| Compound | Space group | Theory | Predicted E<sub>g</sub> (direct) [eV] |
|---|---|---|---|
| LaGa<sub>2</sub>AlO<sub>6</sub> | C2/c | ML-r2SCAN+U | 3.79 |
| Na<sub>2</sub>Hf<sub>3</sub>MgPaN<sub>7</sub> | I4/mmm | ML-HSE06 | 2.01 |
| NaSn3AsTe5 | R3m | ML-r2SCAN+rVV10 | 0.49 |
| Li<sub>2</sub>AgMgF<sub>8</sub> | Cmmm | ML-HSE06 | 2.37 |
| C<sub>24</sub>H<sub>26</sub>Br<sub>2</sub>CoN<sub>4</sub>O<sub>16</sub> | P-1 | ML-r2SCAN+rVV10 | 1.56 |
| Ca<sub>9</sub>SnTe<sub>4</sub>Pb<sub>2</sub>S<sub>8</sub> | Pmmm | ML-r2SCANh | 1.47 |
| Ag<sub>2</sub>BeBr<sub>4</sub> | I-43m | ML-r2SCAN0 | 4.86 |
| Zr<sub>3</sub>AlPb<sub>3</sub>IO<sub>13</sub> | P4/nmm | ML-HSE06 | 2.39 |
| Cu<sub>2</sub>Si<sub>3</sub>C<sub>4</sub> | P-42m | ML-HSE06 | 1.33 |
| NaLaMgBr<sub>6</sub> | P-31c | ML-HSE06 | 5.40 |
| CsBa₂UF₈ | I4/mmm | ML-r2SCAN+U | 1.66 |
| Cu2HfV3(PO4)6 | Pmm2 | ML-HSE06 | 1.67 |
| AcBiSnO6 | P-31c | ML-r²SCAN | 2.45 |
| NaFeOSe | Cmc2<sub>1</sub> | ML-r²SCAN | 1.46 |
| Be<sub>4</sub>Zn<sub>4</sub>Te<sub>2</sub>S<sub>3</sub>O<sub>3</sub> | R3 | ML-HSE06 | 2.99 |
| Cu<sub>2</sub>BeGeTe<sub>2</sub>S<sub>2</sub> | Pmn2<sub>1</sub> | ML-HSE06 | 1.09 |